These calculated values have been blurred a little, so none is exact

HfO2 [Pca21], Ni migration by the interstitial mechanism, polar orthorhombic, charge 0
functional: approximate HSE06
barrier to migration in the [0 0 1] direction: 0.94 eV